Properties predicted by machine learning for real and hypothetical materials

- a-In0.54Sn0.25Ga0.16Zn0.05O1.6: ML-r2SCAN+rVV10 (remark: a learned potential made the glass) dens. 6.55 g/cm³
- a-Ti0.43Ba0.34Hf0.23O1.66: ML-r2SCAN+rVV10 (remark: a learned potential made the glass) dens. 5.58 g/cm³
- a-B0.43Zr0.24P0.18Ti0.15: ML-r²SCAN (remark: a learned potential made the glass) dens. 5.11 g/cm³
- amorphous Fe51Co20Ge13B16: ML-r²SCAN (remark: a learned potential made the glass) dens. 7.72 g/cm³
- a-Si0.56Hf0.44O2: ML-r2SCAN+rVV10 (remark: a learned potential made the glass) dens. 5.08 g/cm³
- a-Fe0.41B0.41Hf0.18: ML-r²SCAN (remark: a learned potential made the glass) dens. 9.19 g/cm³
- a-Te0.62Ge0.23As0.15: ML-r2SCAN+rVV10 (remark: a learned potential made the glass) dens. 5.32 g/cm³
- a-Ge0.46Ta0.35Te0.13Si0.06O2.17: ML-r2SCAN+rVV10 (remark: a learned potential made the glass) dens. 5.37 g/cm³
- a-Si0.39Al0.29Ba0.22Zr0.1O1.64: ML-r2SCAN+rVV10 (remark: a learned potential made the glass) dens. 3.59 g/cm³
- amorphous Hf74Cu26 oxynitride with 17% N: ML-r2SCAN+rVV10 (remark: a learned potential made the glass) dens. 9.08 g/cm³
- Zn0.62Cu0.38 amorphous alloy: ML-r²SCAN (remark: a learned potential made the glass) dens. 7.71 g/cm³
- a-Al0.41Pb0.37B0.22O1.32: ML-r2SCAN+rVV10 (remark: a learned potential made the glass) dens. 5.44 g/cm³
- Sn0.78Mo0.15B0.07 amorphous alloy: ML-r²SCAN (remark: a learned potential made the glass) dens. 6.68 g/cm³
- amorphous Zr53Ti28N13Mg6: ML-r²SCAN (remark: a learned potential made the glass) dens. 5.66 g/cm³
- Co0.47Hf0.43C0.1 amorphous alloy: ML-r²SCAN (remark: a learned potential made the glass) dens. 12.13 g/cm³
- amorphous Zr41Ta39Ge20 oxide: ML-r2SCAN+rVV10 (remark: a learned potential made the glass) dens. 6.18 g/cm³
- a-Nb0.66Si0.27Ti0.07O2.33: ML-r2SCAN+rVV10 (remark: a learned potential made the glass) dens. 3.62 g/cm³
- amorphous Si46Co54: ML-r²SCAN (remark: a learned potential made the glass) dens. 6.65 g/cm³
- a-Te0.44Zn0.32Sb0.24: ML-r2SCAN+rVV10 (remark: a learned potential made the glass) dens. 5.67 g/cm³
- amorphous Ti59Bi41 oxide: ML-r2SCAN+rVV10 (remark: a learned potential made the glass) dens. 6.30 g/cm³
- Fe0.85Zr0.08B0.07 amorphous alloy: ML-r²SCAN (remark: a learned potential made the glass) dens. 7.46 g/cm³
- a-Ta0.55Hf0.29Si0.16O2.27: ML-r2SCAN+rVV10 (remark: a learned potential made the glass) dens. 7.14 g/cm³
- amorphous Hf72Mg20Al8 oxide: ML-r2SCAN+rVV10 (remark: a learned potential made the glass) dens. 8.23 g/cm³
- amorphous strontium boron oxynitride (B/(Sr+B) = 0.44, N/(N+O) = 0.5): ML-r2SCAN+rVV10 (remark: a learned potential made the glass) dens. 3.84 g/cm³